Estimated by a model fitted to DFT

4H-SiC, nearest-neighbor pair of interstitial lithium and substitutional antimony on the carbon sublattice | surrogate HSE06 | binding energy evaluated at the valence band's top -0.07 eV